# Values estimated by a neural network for possibly hypothetical materials

When monoclinic NaErO2 (C2/c) is calculated with ML-r²SCAN, the high-frequency relative permittivity is 3.42. We ran ML-r²SCAN+rVV10 with HSE06 band edges on the SiC(110) (F-43m)/RbF(100) (Fm-3m) interface and found that its Ev(film) - Ev(substrate) is 3.90 eV. When tetragonal NbVSe6 (P42/mbc) is calculated with ML-r²SCAN+rVV10, the ΔEf is -0.65 eV atom⁻¹. We ran ML-r²SCAN+rVV10 on rhombohedral K2CdGeBr6 (R3) and found that its CBM effective mass is 0.44 mₑ. When the La0.5Bi0.5ScO3/NaSbO3 heterojunction, coherently strained to (001)-oriented BaTiO3 is calculated with an ML model of a dielectric-dependent hybrid + SOC (remark: this method failed a lab check), the Ec(second layer) - Ec(first layer) is -2.39 eV. When a-Ge–Si–S (16 at.% Ge, 41 at.% Si and 43 at.% S) is calculated with ML-r²SCAN+rVV10 (remark: a learned potential made the glass), the Young's modulus E is 35.9 GPa. We ran ML-r²SCAN+rVV10 on a Pt(111) coating on MoO2(100) (tugarinovite structure) (remark: this method failed a lab check) and found that its interface separation energy is 1.72 J m-2. When hexagonal Th5Ge3Ir (P63/mcm) is calculated with ML-r²SCAN, the ΔEf is -0.82 eV atom⁻¹. We ran ML-r²SCAN+rVV10 on rhombohedral MgSb2Te2 (R-3m) and found that its ΔEf is -0.37 eV atom⁻¹. When a-SiO2 covered by In3Cr is calculated with ML-r²SCAN (remark: a learned potential made the glass), the work per unit area to separate the interface without relaxation is 0.05 J m-2. When mercury in ruthenium at 900 K is calculated with ML-r²SCAN, the grain-boundary segregation free energy ΔG_seg is -0.87 eV. When a-HfO2 covered by crystalline Sc3HfC4, with 2 interfacial O atoms per nm² is calculated with ML-r²SCAN (remark: a learned potential made the glass), the work per unit area to separate the interface without relaxation is 4.10 J m-2. We ran ML-r²SCAN+rVV10 on a-Zn–Se (26 at.% Zn and 74 at.% Se) (remark: a learned potential made the glass) and found that its material density is 4.53 g/cm³. When the (10-15) surface of Ce3Ga4Si6 (P-3m1) is calculated with ML-r²SCAN, the work function is 3.92 eV. When Pm-3m SrHg(100) on F-43m BeTe(110) is calculated with ML-r²SCAN+rVV10 (remark: this method failed a lab check), the work of separation per unit area is 0.80 J m-2. We ran ML-r²SCAN on triclinic BaSrCdHgAs4O14 (P-1) and found that its static εr is 10.7. When the dilute limit of P doping in cubic manganese (I-43m) is calculated with ML-r²SCAN, the solution energy referenced to the solute's elemental chemical potential is -1.06 eV. We ran ML-r²SCAN with HSE06 band edges on a nitrogen substitutional on oxygen (N_O) in monoclinic terbium tantalate (C2/c) (in the growth that favours it most) (remark: further charges may be stable) and found that its midgap formation energy is 1.40 eV. When a neutral Be vacancy in PdGa2Be6 (Imma) (Be-rich) is calculated with ML-r²SCAN+rVV10, the formation enthalpy is 0.22 eV. When amorphous Al56Mg35B9 oxynitride with 49% N is calculated with ML-r²SCAN+rVV10 (remark: a learned potential made the glass), the Young's modulus E is 159 GPa. We ran ML-r²SCAN on the hexagonal CsGe12Mo3C12O6 (0001) surface (P-62m) and found that its specific surface energy is 0.17 J m-2. When a-WLaTiOx (W:La:Ti = 67:18:15) is calculated with ML-r²SCAN+rVV10 (remark: a learned potential made the glass), the material density is 5.59 g/cm³. We ran ML-r²SCAN+U and HSE06 on monoclinic MgNiFe4O8 (C2/m) and found that its static εr is 13.0. We ran ML-r²SCAN on cubic ZrTiOs2 (Fm-3m) and found that its estimated band gap is 0.00 eV.